# Output of a DFT surrogate for real and hypothetical materials

ML-DFT-r2SCAN predicts that ScSn [Pm-3m] has a ρ(300 K) of 30.5 micro-ohm cm.
ML-DFT-r2SCAN predicts that K1 Rb1 Te3 Zr1 [C2/m] has an ε_elec from r2SCAN of 5.99.
ML-r²SCAN+rVV10 with HSE06 band edges gives a Hf3Al3C5(0001) [P63/mmc]/Ho2O2S(0001) [P-3m1] Schottky contact (remark: this method failed a lab check; 4f levels left out) a Schottky barrier height for electrons of 0.75 eV.
ML-r²SCAN+rVV10 with HSE06 band edges gives the NiAl(110)–anatase-type TiO2(001) interface a Schottky barrier height for electrons of 0.11 eV.
ML-DFT-r2SCAN predicts that a (10-14)-oriented K3 O3 Te4 Ti6 Zr2 surface [R-3m] has a WF of 2.87 eV.
ML-DFT-r2SCAN predicts that a (311)-oriented Ce6 Hf1 N8 surface [Fm-3m] has a surface energy per unit area of 1.20 J m⁻².
ML-DFT-HSE06 gives Mg on Ti's site in La2MgTiO6 [P21/c] (remark: further charges may be stable) an E(+1/0) - E_VBM of 0.52 eV.
ML-r²SCAN+rVV10 predicts that K2 Na1 Sb2 Sc1 [Ibam] (remark: without LO-TO splitting) has a highest-frequency Γ mode without LO–TO splitting of 251 cm-1.
ML-DFT-r2SCAN predicts that the (01-2) surface of CaCuNiTe3 [P1] has a surface energy per unit area of 0.30 J m⁻².
ML-r²SCAN+rVV10 predicts that amorphous Ge30Ti62Sb8 (remark: a learned potential made the glass) has a formation energy per atom (E_form) of -0.45 eV/atom.
ML-r²SCAN+rVV10 gives Bi2Te3 monolayer/Pd(111) a W_ad (unrelaxed) of 1.86 J m⁻².
ML-DFT-r2SCAN predicts that O4 Pb2 Ru1 [P42/mbc] has an effective mass of a hole (m*_h) of 2.87 m_e.
ML-r²SCAN+rVV10 predicts that the Rh(111)–TiN(110) interface (remark: this method failed a lab check) has an interfacial cleavage energy of 4.02 J m⁻².
ML-DFT-r2SCAN gives Cs2FeAg14W2S12 [P-1] a bulk modulus of 30.4 GPa.
ML-DFT-r2SCAN gives Sr8In2CuIr3 [I-4] an unscreened plasma frequency of 1.89 eV.
ML-r²SCAN+rVV10 predicts that the V(110)–O-terminated PdCoO2(0001) interface (remark: this method failed a lab check) has an interfacial cleavage energy of 5.44 J m⁻².
ML-r²SCAN on a learned potential's paths predicts that Cd diffusion via vacancies in Cd1 O3 Sr2 [C2/c] (ion charge: 2, path: the easiest) has a diffusion energy barrier of 2.10 eV.
ML-DFT-r2SCAN gives YRh4Sn2 [Pnma] a bulk modulus of 157 GPa.
ML-DFT-r2SCAN predicts that lead in silver at 900 K has a ΔG_seg (bulk → GB) of -0.27 eV.
ML-HSE06 with spin–orbit coupling gives Zn0.25Cd0.75Se/Cd0.125Mg0.875Te on CdTe(001) (remark: this method failed a lab check) a CBO (Cd0.125Mg0.875Te relative to Zn0.25Cd0.75Se) of 1.48 eV.
ML-DFT-r2SCAN predicts that In and Pr on each other's sites in PrInO3 [P63cm] (charge: 0) has a formation energy of a close antisite pair of 1.33 eV.
ML-DFT-r2SCAN gives Mn6PdSn [Pm-3] a bulk modulus of 83 GPa.
ML-DFT-r2SCAN gives a (10-11)-oriented In1 O3 Tl3 surface [P63/m] an ionization energy of 4.62 eV.
ML-DFT-r2SCAN gives Ag1 P1 Sr2 [P21/m] a m_e* of 0.36 m_e.